These notes report only estimates from a machine-learned model of what the named methods would give, not calculations or measurements. Some random noise has been added.

The table lists the estimated r2SCAN film-substrate work of separation (including relaxation, with the impurity remaining on the surface where it is more stable) for IrO2(100) (rutile structure) coated with Pt(001), with an amount of Cr equivalent to 0.64 ML at the boundary (remark: not checked against measurements) as 2.6 J/m².
The estimated r2SCAN functional places the work of separation (relaxed, with the impurity staying on whichever surface gives the lower energy) for Pd(001) deposited over C impurities at 1.3e15 cm⁻² on polar orthorhombic hafnia-type HfO2(210) (remark: not checked against measurements) at about 1.2 J/m2.
At the estimated r2SCAN level, the relaxed adhesion energy (work per area to split the interface, minimized over which surface keeps the impurity) for an interface holding 0.27 ML of F between Pt(111) and monoclinic tungsten trioxide-type WO3(001) (remark: not checked against measurements) is 0.81 J/m².
Note on Ru(0001) deposited over B at a coverage of 0.70 ML on SnO2(110) (rutile structure) (remark: this method failed a lab check: a work of adhesion's change between two substrates): relaxed work of separation (impurity left on the energetically preferred surface) with estimated r2SCAN+rVV10 is 2.99 J/m2.
For wurtzite-type ZnO(10-10) covered first with an amount of Cl equivalent to 2/3 ML and then with Re(0001) (remark: this method failed a lab check: a work of adhesion's change between two substrates), the film-substrate work of separation (including relaxation, with the impurity remaining on the surface where it is more stable) at the estimated r2SCAN+rVV10 level of theory is 0.51 J/m2.
For Au(111) in contact with scheelite-type SrMoO4(001) across an interface containing a sheet density of 1.4e15 Ti atoms per cm² (remark: not checked against measurements), estimated r2SCAN gives the impurity-modified work of separation as 2.96 J/m².
Property: impurity-modified work of separation; system: the interface between Ta(110) and WSi2(101) (molybdenum disilicide structure) containing B at 0.14 monolayer coverage (remark: not checked against measurements); estimated r2SCAN value: 4.1 J/m².
Based on estimated r2SCAN, the separation energy per unit area (after relaxation, impurity kept on the side that minimizes the energy) for a layer of CuAu(101) on a substrate of ZrO2(001) (tetragonal zirconia structure) with 10.1 F atoms per square nanometre sandwiched between them (remark: not checked against measurements) is estimated at 1.33 J/m².
